Neural-network predictions for known or invented materials.

At the ML-r²SCAN level, LaV<sub>2</sub>CuSe<sub>12</sub> [P-1] shows an ion-clamped dielectric constant of 9.6.
According to ML-r²SCAN, Gd<sub>2</sub>Zn<sub>2</sub>GeO<sub>7</sub> [P-42<sub>1</sub>m] has an ion-clamped dielectric constant of 3.79.
According to ML-r2SCAN and r2SCAN+rVV10, As<sub>2</sub>O<sub>5</sub> [Pmmn] has an ion-clamped dielectric constant of 3.45.
According to ML-r2SCAN0, CsK2TcO5 [Pnma] has an ion-clamped dielectric constant of 2.75.
At the ML-r2SCAN and r2SCAN+rVV10 level, Sr2BaAl2As4 [C2/m] shows an ion-clamped dielectric constant of 9.1.
According to ML-r²SCAN, Ba<sub>5</sub>HfPS<sub>2</sub>O<sub>8</sub> [Immm] has an electronic contribution to the dielectric constant from r2SCAN of 4.21.
According to ML-r2SCAN+U and HSE06, TiV4O12 [R-3] has an ion-clamped dielectric constant of 4.57.
At the ML-r²SCAN level, NaCdBSe<sub>3</sub> [Cc] shows an electronic contribution to the dielectric constant from r2SCAN of 5.12.
According to ML-HSE, Sr<sub>2</sub>Ca<sub>2</sub>SbAsO [I4mm] has an ion-clamped dielectric constant of 6.86.
According to ML-HSE, Li<sub>2</sub>GeS<sub>3</sub> [Imm2] has an ion-clamped dielectric constant of 4.34.
At the ML-HSE level, Cs<sub>2</sub>TiO(P<sub>2</sub>O<sub>7</sub>) [P2<sub>1</sub>2<sub>1</sub>2<sub>1</sub>] shows an ion-clamped dielectric constant of 2.51.
According to ML-HSE, Hf<sub>3</sub>Mn<sub>2</sub>Ag<sub>10</sub>O<sub>15</sub> [P6<sub>3</sub>] has an ion-clamped dielectric constant of 5.63.
At the ML-HSE level, C<sub>7</sub>H<sub>8</sub>BrNO<sub>2</sub>S [P2<sub>1</sub>/c] shows an ion-clamped dielectric constant of 2.81.
At the ML-HSEsol level, MgZn<sub>2</sub>Te<sub>3</sub> [Cc] shows an ion-clamped dielectric constant of 6.49.
According to ML-HSE, Sr<sub>4</sub>V<sub>2</sub>As<sub>2</sub>F<sub>13</sub> [P-1] has an ion-clamped dielectric constant of 3.19.
At the ML-HSE level, CsKTiSeS<sub>2</sub> [C2/m] shows an ion-clamped dielectric constant of 4.03.
At the ML-HSE level, Ho2NiGeO6 [P21/c] shows an ion-clamped dielectric constant of 4.13.
According to ML-r²SCAN, BaSc2F8 [C2] has an electronic contribution to the dielectric constant from r2SCAN of 2.41.
At the ML-r2SCAN+U and HSE06 level, BaFeSn<sub>2</sub>F<sub>8</sub> [P-1] shows an ion-clamped dielectric constant of 2.85.
At the ML-r²SCAN level, Ca<sub>2</sub>O(OH)<sub>2</sub> [P-3m1] shows an electronic contribution to the dielectric constant from r2SCAN of 2.84.
According to ML-r²SCAN, ordered Ge<sub>0.25</sub>Si<sub>0.75</sub>O [Pmn2<sub>1</sub>] has an electronic contribution to the dielectric constant from r2SCAN of 4.08.
According to ML-HSE, Tl4GeO8 [C2/m] has an ion-clamped dielectric constant of 5.23.
At the ML-r²SCAN level, Ta3VMo4O20F4 [P-1] shows an ion-clamped dielectric constant of 4.45.
At the ML-HSE level, Lu2CuB4S10 [Cc, monoclinic] shows an ion-clamped dielectric constant of 6.96.